Within ML-r2SCAN, tetragonal Ni5Mg (P4/mmm, #123) is found to have an enthalpy of formation of -0.05 eV atom⁻¹.
Within ML-HSE06, Ge_Zn in tetragonal CZGeSe (I-42m, #121) (remark: further charges may be stable) is found to have a (+/0) thermodynamic transition level above the valence band edge of 0.44 eV.
amorphous As18Se68S14 was studied in ML-HSE06 (remark: a learned potential made the glass), where its estimated Eg (without band tails) equals 2.24 eV.
amorphous Si49La23Ta22Al6 oxide was studied in ML-HSE06 (remark: a learned potential made the glass), where its estimated bandgap with tail states equals 5.37 eV.
Within ML-r2SCAN, monoclinic Ca2Pt4Si3Sb (C2/m, #12) is found to have a resistivity ρ at 300 K of 37.9 micro-ohm cm.
Within ML-r²SCAN+rVV10 with HSE06 band edges, the CaTiO3(100) (orthorhombic perovskite structure)/K(110) interface is found to have an Ec − EF at the interface of -0.06 eV.
Within ML-r2SCAN, tetragonal Mg2CoTa8 (P4/mmm, #123) is found to have an intraband plasma frequency of 3.37 eV.
The (001) surface of Ga2GeS (I-42d) (from the bulk band edges) was studied in ML-HSE06, where its ionization energy equals 5.14 eV.
Within ML-r²SCAN+rVV10, the Mo2B(101) (CuAl2 structure)/TiAl(101) interface (remark: this method failed a lab check) is found to have a separation work of 4.42 J m-2.
Within ML-r2SCAN, monoclinic Be2Sn2AsP3 (C2, #5) is found to have a static dielectric constant of 12.1.
Within ML-r2SCAN, Yb3Ho6Zn3Pt8Pb3 (P-62m) is found to have a shear modulus of 31.8 GPa.
Within ML-r²SCAN+rVV10, the monolayer PtSe2/VTe2 interface is found to have a rigid work of separation of 0.29 J m-2.
Within ML-r²SCAN+rVV10, monoclinic Sr2AcYS4 (P2/m, #10) is found to have an intraband plasma frequency of 4.03 eV.
Within ML-HSE06, tusionite (MnSn(BO3)2) is found to have an enthalpy of formation of -2.21 eV atom⁻¹.
Within ML-HSE06 + SOC, the Si0.46875Ge0.53125/Si heterojunction (substrate: In0.5625Al0.4375P(001)) (remark: this method failed a lab check) is found to have a valence band offset ΔEv (positive if lower in Si) of 0.30 eV.
Within ML-r2SCAN, Sn in dilute solid solution in hexagonal zirconium (P63/mmc, #194) is found to have an enthalpy of dissolution of the solute from its elemental form of -1.29 eV.